Q: What does ML-HSE06 + spin-orbit coupling give for AlGaAs (81.25% Al)/GaAsSb (25% Sb), pseudomorphic on In0.3125Ga0.6875P(001) (remark: this method failed a lab check)?
A: The conduction-band offset (GaAs0.75Sb0.25 minus Al0.8125Ga0.1875As) is 0.02 eV.

Q: What does ML-HSE06 + spin-orbit coupling give for SiGe (25% Ge)/SiSn (9.375% Sn), pseudomorphic on GaAs(110) (remark: this method failed a lab check)?
A: The conduction-band offset (Si0.90625Sn0.09375 minus Si0.75Ge0.25) is -0.03 eV.

Task: estimate the ML-HSE06 + spin-orbit coupling result for InGaP (12.5% In)/AlAsP (87.5% P), pseudomorphic on AlP(110) (remark: this method failed a lab check).
Answer: conduction-band offset (AlAs0.125P0.875 minus In0.125Ga0.875P) -0.53 eV

Q: What does ML-HSE06 + spin-orbit coupling give for In0.4375Al0.5Ga0.0625As0.75Sb0.25/Al0.75Ga0.25Sb on AlAs0.25Sb0.75(001) (remark: this method failed a lab check)?
A: The conduction-band offset (Al0.75Ga0.25Sb minus In0.4375Al0.5Ga0.0625As0.75Sb0.25) is 0.61 eV.

Q: What does ML-HSE06 + spin-orbit coupling give for InGaAs (50% In)/InAsP (31.25% P), pseudomorphic on InP(001) (remark: this method failed a lab check)?
A: The conduction-band offset (InAs0.6875P0.3125 minus In0.5Ga0.5As) is -0.03 eV.

Task: estimate the ML-HSE06 + spin-orbit coupling result for SiGe (43.75% Ge)/SiGe (50% Ge), pseudomorphic on AlAs0.75P0.25(001) (remark: this method failed a lab check).
Answer: conduction-band offset (Si0.5Ge0.5 minus Si0.5625Ge0.4375) 0.07 eV

Task: estimate the ML-HSE06 + spin-orbit coupling result for GaAsP (68.75% P)/In0.3125Al0.5Ga0.1875As, pseudomorphic on In0.25Ga0.75As(001) (remark: this method failed a lab check).
Answer: conduction-band offset (In0.3125Al0.5Ga0.1875As minus GaAs0.3125P0.6875) 0.08 eV

Q: What does ML-HSE06 + spin-orbit coupling give for InGaP (18.75% In)/MgSTe (12.5% Te), pseudomorphic on Hg0.3125Mg0.6875S(110) (remark: this method failed a lab check)?
A: The conduction-band offset (MgS0.875Te0.125 minus In0.1875Ga0.8125P) is 0.50 eV.

Task: estimate the ML-HSE06 + spin-orbit coupling result for AlN/In0.125Al0.625Ga0.25N, pseudomorphic on GaN(0001) (remark: this method failed a lab check).
Answer: conduction-band offset (In0.125Al0.625Ga0.25N minus AlN) -1.08 eV

Q: What does ML-HSE06 + spin-orbit coupling give for In0.3125Ga0.6875As0.1875P0.8125/InAlAs (62.5% In), pseudomorphic on InP(001) (remark: this method failed a lab check)?
A: The conduction-band offset (In0.625Al0.375As minus In0.3125Ga0.6875As0.1875P0.8125) is -0.08 eV.

Task: estimate the ML-HSE06 + spin-orbit coupling result for HgMgTe (68.75% Hg)/In0.125Al0.625Ga0.25Sb, pseudomorphic on HgTe(001) (remark: this method failed a lab check).
Answer: conduction-band offset (In0.125Al0.625Ga0.25Sb minus Hg0.6875Mg0.3125Te) 0.70 eV

Task: estimate the ML-HSE06 + spin-orbit coupling result for Hg0.0625Mg0.9375S0.375Se0.625/In0.875Al0.125As0.3125P0.6875, pseudomorphic on Hg0.375Cd0.625S(001) (remark: this method failed a lab check).
Answer: conduction-band offset (In0.875Al0.125As0.3125P0.6875 minus Hg0.0625Mg0.9375S0.375Se0.625) -0.48 eV